Estimated by a model fitted to DFT

{"compound": "polar orthorhombic HfO2", "system": "complex of arsenic on the hafnium site and nitrogen substituting for oxygen", "method": "ML-predicted HSE06", "fixed-charge binding energy for As_Hf(-3) + N_O(-1) → As_Hf–N_O(-4) [eV]": -0.31}
{"compound": "4H-SiC", "space_group": "P63mc", "system": "nearest-neighbor pair of a Fe_i interstitial and nitrogen at a silicon site", "method": "estimated HSE06", "energy gain upon N_Si(0) + Fe_i(0) → N_Si–Fe_i(0) [eV]": 1.79}
{"compound": "diamond", "system": "Ge_C-V_C pair", "method": "ML-HSE06", "binding energy in the neutral charge state [eV]": 6.32}
{"compound": "corundum (Al2O3)", "system": "Na_Al-Sn_Al pair", "method": "ML-HSE06", "defect-pair binding energy for Na_Al(-2) + Sn_Al(-1) → Na_Al–Sn_Al(-3) [eV]": -0.49}
{"compound": "bixbyite In2O3", "space_group": "Ia-3", "system": "Sb_In substitutional defect adjacent to the N-on-O substitution", "method": "ML-estimated HSE06", "equilibrium binding energy at the conduction band's bottom [eV]": 1.38}
{"compound": "molybdenite (MoS2)", "space_group": "P63/mmc", "system": "Re at a site normally held by Mo paired with the Fe_i defect at nearest-neighbour distance", "method": "ML-HSE06", "remark": "shallow levels aren't counted", "position of the +1/0 level above the VBM [eV]": 1.33}
{"compound": "zinc-blende InP", "space_group": "F-43m", "system": "Al_In-P_In complex", "method": "ML-predicted HSE06", "binding energy for E_F pinned at the valence band's top [eV]": -0.03}
{"compound": "silicon", "system": "1NN complex of Sb substituting for Si with an interstitial Fe atom", "method": "ML-HSE06", "binding energy (positive if they attract) (between neutral defects) [eV]": 0}
{"compound": "wurtzite AlN", "space_group": "P63mc", "system": "single Al vacancy immediately neighbouring the La_Al substitutional defect", "method": "surrogate HSE06", "binding energy in the neutral charge state [eV]": 1.04}
{"compound": "B4 ZnO", "system": "one N atom in place of a host O atom with F occupying one O site as its nearest neighbour", "method": "surrogate HSE06", "binding energy for F_O(+1) + N_O(0) → F_O–N_O(+1) [eV]": 0.09}
{"compound": "cuprite Cu2O", "system": "+2 state of interstitial S", "method": "estimated r2SCAN", "migration enthalpy [eV]": 0.74}
{"compound": "cubic BN", "system": "Si on B's site next to interstitial Ni", "method": "ML-HSE06", "remark": "shallow levels aren't counted", "(+1/0) level measured from the valence band maximum [eV]": 4.13}
{"compound": "wurtzite GaN", "space_group": "P63mc", "system": "tin atom occupying a gallium site paired with a fluorine atom at an interstitial site", "method": "ML-predicted HSE06", "pair binding energy (Sn_Ga(+1) + F_i(+1) → Sn_Ga–F_i(+2)) [eV]": -0.59}
{"compound": "α-quartz SiO2", "space_group": "P3221", "system": "Be_Si-Ga_O complex", "method": "ML-estimated HSE06", "binding energy of the +1 complex [eV]": 6.73}
{"compound": "HfZrO4", "space_group": "Pc", "system": "Ti_Hf-Be_i complex, an ordered alloy", "method": "ML-HSE06", "binding energy (Fermi level at mid-gap) [eV]": 0.48}
{"compound": "orthorhombic Si2N2O", "system": "interstitial Ru atoms in charge state +3", "method": "ML-estimated HSE06", "rate-limiting migration barrier [eV]": 0.95}